Compound & Space group & System & Functional & Remark & Result \\
\hline
cubic WMn2Zn & #225 & - & ML-PBEsol & - & modulus of rigidity (G) 107 GPa \\
orthorhombic ZrNiPd & #65 & - & ML-r2SCAN & - & plasma energy ħω_p 4.02 eV \\
cubic Fr2KGdBr6 & #225 & - & ML-r2SCAN+rVV10 & - & heat of formation -2.09 eV/atom \\
AuIn2 on a β-Ga2O3(100) substrate & - & - & ML-r2SCAN with HSE06 band edges & this method failed a lab check & Schottky barrier Φn 0.42 eV \\
melt-quenched amorphous LaHfOx (La:Hf = 65:35) & - & - & ML-r2SCAN+rVV10 & a learned potential made the glass & formation energy E_f -3.74 eV/atom \\
Bi & R-3m & dilute Te solute & ML-r2SCAN+rVV10 & - & heat of solution with respect to the pure elemental solute -0.10 eV \\
trigonal Ca3ScAl8 & #156 & - & ML-r2SCAN & - & plasma energy ħω_p 4.26 eV \\
Ti5Si4(100)/MoO3(100) & - & - & ML-r2SCAN+rVV10 & this method failed a lab check & work per unit area to separate the interface into two free surfaces 3.29 J/m² \\
SrHf0.25Sn0.75O3/LaScO3 heterojunction (substrate: SrTiO3(001)) & - & - & an ML model of a dielectric-dependent hybrid + SOC & this method failed a lab check & electron barrier from SrHf0.25Sn0.75O3 into LaScO3 1.30 eV \\
monoclinic Ba6CoRh2O4 & #6 & interstitial O (O_{i}) diffusion, path: the easiest & ML-r2SCAN+U on a learned potential's paths & - & migration barrier Em 0.94 eV \\
triclinic HfZrGaNi9Pt4 & #1 & - & ML-r2SCAN & - & plasma energy ħω_p 2.64 eV \\
Sr2RhN & P4/mmm & - & ML-r2SCAN & - & heat of formation -0.53 eV/atom \\
BL PdS2 & - & - & ML-r2SCAN+rVV10 & this method failed a lab check & energy per unit area required to separate the layers 0.400 J/m² \\
monoclinic ZrV2Ru5Y2 & #8 & - & ML-r2SCAN & - & plasma energy ħω_p 2.90 eV \\
triclinic CrH16C8O2Br2 & #2 & - & ML-r2SCAN+rVV10 & without LO-TO splitting & highest phonon wavenumber at q = 0 (without LO–TO splitting) 3199 cm⁻¹ \\
cubic trisilicon tetranitride & #227 & Al dopant on a Si site & ML-HSE06 & further charges may be stable & ε(0/-1) − Ev 0.24 eV \\
hexagonal aluminium nitride & #186 & Mg dopant on an Al site & ML-PBE0 & further charges may be stable & ε(0/-1) − Ev 1.01 eV \\
Al0.875Ga0.125As/Al0.25Ga0.75As0.0625P0.9375 heterojunction (substrate: GaP(001)) & - & - & ML-HSE06 + SOC & this method failed a lab check & electron barrier from Al0.875Ga0.125As into Al0.25Ga0.75As0.0625P0.9375 0.30 eV \\
hexagonal metallic silver & #194 & isolated Mg impurity & ML-r2SCAN & - & heat of solution with respect to the pure elemental solute -0.48 eV \\
melt-quenched amorphous Si–Sb–Se–S (8 at.% Si, 8 at.% Sb, 3 at.% Se and 81 at.% S) & - & - & an ML model of a learned potential & - & ρ 2.35 g/cm³ \\
V3Ir on a H-terminated diamond(110) substrate & - & - & ML-r2SCAN & - & areal energy density of the interface 2.16 J/m² \\
hexagonal Ca2Sn3O8(11-20) surface & #186 & from the bulk band edges & ML-r2SCAN & - & VBM depth below vacuum 6.61 eV \\
melt-quenched amorphous silicon magnesium oxide (Mg/(Si+Mg) = 0.12) & - & - & ML-r2SCAN+rVV10 & a learned potential made the glass & modulus of elasticity in tension 71 GPa \\
monoclinic KMgSbTe3 & #11 & interstitial K (K_{i}) diffusion, ion charge: 2, path: the easiest & ML-HSE06 on a learned potential's paths & - & migration barrier Em 0.23 eV \\
amorphous Sn55Zr39Zn6 oxide & - & - & ML-r2SCAN+rVV10 & a learned potential made the glass & ρ 6.08 g/cm³ \\
orthorhombic LaPd2Ag & #59 & - & ML-r2SCAN & - & plasma energy ħω_p 4.00 eV \\
melt-quenched amorphous Ga–Ge–As (9 at.% Ga, 5 at.% Ge and 86 at.% As) & - & - & an ML model of a learned potential & - & ρ 4.65 g/cm³ \\
MnTi2O6 & C2/c & - & ML-r2SCAN+U & without LO-TO splitting & highest phonon wavenumber at q = 0 (without LO–TO splitting) 838 cm⁻¹ \\
rhombohedral Ba3Si3Hg4Pd2(01-15) surface & #160 & - & ML-r2SCAN & - & E_vac − EF 3.22 eV \\
Fm-3m Pt(111) on P63/mmc BaNiO3(10-10) & - & - & ML-r2SCAN+rVV10 with HSE06 band edges & this method failed a lab check & Schottky barrier Φn 1.00 eV \\
a-Hf–W–Ni (44 at.% Hf, 42 at.% W and 14 at.% Ni) & - & - & ML-r2SCAN & a learned potential made the glass & ρ 15.31 g/cm³ \\
melt-quenched amorphous ZrAlBaOx (Zr:Al:Ba = 58:35:7) & - & - & ML-r2SCAN+rVV10 & a learned potential made the glass & ρ 4.79 g/cm³ \\